Surrogate-model predictions

[ML-r²SCAN+rVV10] Tm(0001)/NdGa2(10-11): work of separation (WoS) = 2.58 J m⁻²
[ML-r²SCAN+rVV10] Pd(111) deposited on ZnF2(110) (remark: this method failed a lab check: a work of adhesion's change between two substrates): interfacial cleavage energy = 0.77 J m⁻²
[ML-r²SCAN+rVV10] LiGa(110)/TaC(100): work of separation (WoS) = 1.34 J m⁻²
[ML-r²SCAN+rVV10] Hf5Si3(10-10)/TiTc(110): work of separation (WoS) = 5.1 J m⁻²
[ML-r²SCAN+rVV10] TiAl(001)/HoNiSb(110) (remark: this method failed a lab check: work of separation): work of separation (WoS) = 3.08 J m⁻²
[ML-r²SCAN+rVV10] Pm-3m LaMg(100) on P63/mcm Hf5Ge3(10-10): work of separation (WoS) = 2.46 J m⁻²
[ML-r²SCAN+rVV10] Pd(111)/SrZnO2(001) (remark: this method failed a lab check: work of separation): work of separation (WoS) = 1.64 J m⁻²
[ML-r²SCAN+rVV10] Fm-3m GeTe(100) on P4/nmm BaHBr(001): work of separation (WoS) = 0.23 J m⁻²
[ML-r²SCAN+rVV10] Ti2N(110)/BaSiO3(001) (remark: this method failed a lab check: work of separation): work of separation (WoS) = 1.15 J m⁻²
[ML-r²SCAN+rVV10] Pm-3m AuZn(111) on P63/mmc Ti3Al(10-10): work of separation (WoS) = 3.42 J m⁻²
[ML-r²SCAN+rVV10] Pnma Pt2Ge3(100) on Pm-3m VIr3(110): work of separation (WoS) = 4.23 J m⁻²
[ML-r²SCAN+rVV10] Y6WO12(11-20)/rhombohedral MoS2(0001): work of separation (WoS) = 0.44 J m⁻²
[ML-r²SCAN+rVV10] ZrGe(110)/CoGe2(201): work of separation (WoS) = 2.33 J m⁻²
[ML-r²SCAN+rVV10] MgGeN2(010)/Sr2Ge(001): work of separation (WoS) = 1.01 J m⁻²
[ML-r²SCAN+rVV10] PdGe(011)/V(100): work of separation (WoS) = 3.43 J m⁻²
[ML-r²SCAN+rVV10] CaHI(001)/GaO2H(100): work of separation (WoS) = 0.2 J m⁻²
[ML-r²SCAN+rVV10] PdHg(101)/TiAl3(101): work of separation (WoS) = 2.82 J m⁻²
[ML-r²SCAN+rVV10] Pd2B(110)/Tl2O(0001) (remark: this method failed a lab check: work of separation): work of separation (WoS) = 1.21 J m⁻²
[ML-r²SCAN+rVV10] WP2(111)/Al(111): work of separation (WoS) = 2.26 J m⁻²
[ML-r²SCAN+rVV10] Na(110)/YGe3(010): work of separation (WoS) = 1.26 J m⁻²
[ML-r²SCAN+rVV10] Fe(110) deposited on anatase-structured TiO2(101) (remark: this method failed a lab check: a work of adhesion's change between two substrates): interfacial cleavage energy = 1.5 J m⁻²
[ML-r²SCAN+rVV10] Pb(111) deposited on rutile-structured GeO2(101) (remark: this method failed a lab check: a work of adhesion's change between two substrates): interfacial cleavage energy = 0.68 J m⁻²
[ML-r²SCAN+rVV10] I4/mmm Ba2ZrS4(001) on R-3m MgCN2(01-12): work of separation (WoS) = 0.73 J m⁻²
[ML-r²SCAN+rVV10] ScAlN2(010) [wurtzite (10-10)]/NaH(100): work of separation (WoS) = 1.02 J m⁻²